# Machine-learning estimates for possibly hypothetical materials (not calculations)

crystal & symmetry & theory & electron band mass [mₑ] \\
\hline
Bi$_{11}$NiF$_{36}$ (bismuth nickel fluoride) & C2 & ML-r²SCAN & 24.4 \\
ordered Sr$_{0.25}$Ca$_{0.75}$Zn$_{0.75}$Cd$_{2.25}$Se$_{4}$ & P$\bar{1}$ & ML-r²SCAN+rVV10 & 0.176 \\
Ca$_{2}$BiScO$_{6}$ (calcium bismuth scandium oxide) & Fm$\bar{3}$m & ML-r²SCAN & 0.57 \\
LiGeSi2O6 & Pbcm & ML-r²SCAN+U & 2.72 \\
Cs$_{2}$Y$_{2}$Ti$_{3}$O$_{10}$ (cesium yttrium titanium oxide) & C2/c & ML-r²SCAN+U & 1.00 \\
NiSn$_{3}$F$_{9}$ (nickel tin fluoride) & Cc & ML-r²SCAN+U & 5.1 \\
RbPbI$_{3}$ (rubidium lead iodide) & Pm$\bar{3}$m & ML-r²SCAN+rVV10 & 0.212 \\
O6H5As5 & P-1 & ML-r²SCAN+rVV10 & 1.73 \\
K$_{2}$Be$_{3}$S$_{4}$ (potassium beryllium sulfide) & Ibam & ML-r²SCAN & 0.59 \\
RbAuGeS3 & C2/m & ML-r²SCAN+rVV10 & 0.53 \\
TaI$_{3}$P$_{6}$O$_{24}$ & R3 & ML-r²SCAN & 3.2 \\
ScNdTeO$_{6}$ & P$\bar{3}$1c & ML-r²SCAN & 0.89 \\
Al$_{2}$Si$_{2}$O$_{7}$ & P$\bar{3}$m1 & ML-r²SCAN & 0.47 \\
Sc$_{2}$MgNaRb$_{3}$F$_{12}$ & P1 & ML-r²SCAN & 10.2 \\
Fe$_{2}$Al$_{7}$Li$_{2}$AsO$_{16}$ & Pc & ML-r²SCAN+U & 13.7 \\
MgZnS2 & P-4m2 & ML-r²SCAN+rVV10 & 0.242 \\
C$_{7}$H$_{9}$ZnMo$_{3}$N$_{5}$O$_{10}$ & P2$_{1}$/m & ML-r²SCAN+rVV10 & 6.4 \\
CaB$_{4}$Se$_{7}$ & Pmn2$_{1}$ & ML-r²SCAN & 0.66 \\
Y2GeCl2 & R-3m & ML-r²SCAN+rVV10 & 0.39 \\
AgSbP2S6 & Cc & ML-r²SCAN+rVV10 & 1.41 \\
MgF$_{2}$ (magnesium fluoride) & P6$_{3}$/mmc & ML-r²SCAN & 0.55 \\
FeCaKSF$_{7}$ & Imm2 & ML-r²SCAN+U & 14.1 \\
layered perovskite Nb$_{2}$Sr$_{2}$O$_{7}$ & Cmc2$_{1}$ & ML-r²SCAN & 1.23 \\
Cd$_{7}$MnRb$_{16}$K$_{16}$Sb$_{16}$ & C2 & ML-r²SCAN+rVV10 & 0.32 \\
C22H13IO2 & P-1 & ML-r²SCAN+rVV10 & 6.4 \\
Cu$_{2}$ScRhO$_{5}$ (copper scandium rhodium oxide) & Cmc2$_{1}$ & ML-r²SCAN & 3.9 \\
Er$_{4}$Yb$_{2}$Li$_{9}$P$_{3}$O$_{18}$ & I4/mmm & ML-r²SCAN+U & 0.90 \\
LiHgInCl$_{2}$ (lithium mercury indium chloride) & P2$_{1}$/m & ML-r²SCAN+rVV10 & 0.47 \\
AuCs$_{6}$H$_{3}$Br$_{2}$ & C2/m & ML-r²SCAN+rVV10 & 0.67 \\
ordered Rb$_{4}$Si$_{0.5}$Ge$_{0.5}$S$_{4}$ & P4$_{2}$/nmc & ML-r²SCAN+rVV10 & 0.63 \\
GdHBrCl & P63mc & ML-r²SCAN+rVV10 & 18.3 \\
GeV(BO3)2 & R-3 & ML-r²SCAN+U & 1.29 \\